Surrogate-model predictions for known or invented materials (not simulated directly):

[ML-r²SCAN] FeTaGe in Pnma, no. 62, single Fe ↔ Ta site swap, charge: 0: defect formation energy E_form of a closely spaced antisite pair = 1.55 eV